Surrogate-model predictions (not calculations)

We ran ML-DFT (r2SCAN) on hexagonal Y3IrPt2Sn3 (space group P-62m, #189) and found that its electron-phonon resistivity at 300 K is 24.2 uOhm cm.
When orthorhombic yttrium diselenide (space group Pma2, #28) is calculated with ML-PBEsol with spin–orbit coupling, the electron-phonon resistivity at 300 K is 38.4 uOhm cm.